| Compound | Theory | Remark | WF_eff [eV] |
|---|---|---|---|
| Al2O3 with a crystalline Zr3WN4 overlayer | ML-r²SCAN | a learned potential made the glass; this method failed a lab check | 4.51 |